compound  space group  system  functional  remark  result
Al2GaSn2  Ibam  -  ML-r2SCAN+rVV10  -  plasma frequency 6.98 eV
CrV2(PO4)3  C2/c  -  ML-r2SCAN+U  -  estimated band gap 0.72 eV
In(101) in contact with LiCl(110)  -  -  ML-r2SCAN+rVV10 with HSE06 band edges  -  electron barrier 3.70 eV
Ba2AlS4  P21/m  neutral S vacancy, S-rich  ML-r2SCAN+rVV10  -  formation energy 0.39 eV
CuZrSbO5  Cmc21  at 300 K  ML-r2SCAN  -  isotopically pure lattice thermal conductivity 3.14 W/(m K)
Sr8PbGe2O14  C2  (001)-oriented surface, from the bulk band edges  ML-r2SCAN  -  ionization energy 4.01 eV
a-Se73Sb16As11  -  -  ML-r2SCAN+D3  a learned potential made the glass  formation energy -0.03 eV/atom
BaZn5BAs5  C2/c  As self-interstitial, defect formation energy minimized over growth conditions  ML-r2SCAN with HSE06 band edges  further charges may be stable  formation energy with Fermi level in mid gap 1.80 eV
Nb(110) in contact with Ca-terminated CaZrO3(010)  -  -  ML-r2SCAN+rVV10 with HSE06 band edges  -  electron barrier 1.01 eV
Mg(0001) in contact with Y-terminated YB2(0001)  -  -  ML-r2SCAN+rVV10  this method failed a lab check  work of separation 1.73 J/m²
Zn0.8125Mg0.1875Se/Si0.125Ge0.875 (substrate: Si0.5625Ge0.4375(110))  -  -  ML-HSE06 + spin-orbit coupling  this method failed a lab check  electron barrier from the first layer into the second -0.09 eV
Cmcm LaRh(010) on Pnma BaCO3(100)  -  -  ML-r2SCAN+rVV10 with HSE06 band edges  this method failed a lab check  electron barrier 1.49 eV
GeAsSe  Pnna  Se-site Bi  ML-HSE06  further charges may be stable  transition level above valence band (0/-1) 1.32 eV
NaYS2(10-14) (R-3m) on top of Bi2TeO5(100) (Aem2)  -  -  ML-r2SCAN+rVV10  this method failed a lab check  work of separation 0.68 J/m²
MgHg2CdSe4  I-4  temperature: 300  ML-r2SCAN  -  mean lattice thermal conductivity with one isotope of each element at 300 K by the Boltzmann equation in r2SCAN 0.61 W/(m K)
Ca5CePd6  Amm2  (011)-oriented surface  ML-r2SCAN  -  work function 2.76 eV
CdGeSbN  Cc  Ga on Ge's site  ML-HSE06  further charges may be stable  transition level above valence band (0/-1) 0.01 eV
TaNbO5  C2  -  ML-r2SCAN  -  shear modulus 64 GPa
a-HfO2-SiO2-Ta2O5 (molar ratio 65.6:25.1:9.3)  -  -  ML-r2SCAN+rVV10  a learned potential made the glass  Young's modulus 112 GPa
a-Si0.78Hf0.16Ca0.06O1.72N0.15  -  -  ML-r2SCAN+rVV10  a learned potential made the glass  Young's modulus 81 GPa
Sr3GaSb3  Cmce  Ga-site Si  ML-r2SCAN+rVV10 with HSE06 band edges  further charges may be stable  transition level above valence band (+1/0) 0.65 eV
ScAl3C3  P63/mmc  -  ML-HSE06  -  estimated band gap 0.67 eV
Y3ErSi4Ir4N4  P4/nmm  -  ML-r2SCAN  -  formation energy -1.44 eV per atom
amorphous Zr63Y18Nb11Mg8 oxide  -  -  ML-r2SCAN+rVV10  a learned potential made the glass  formation energy -3.57 eV/atom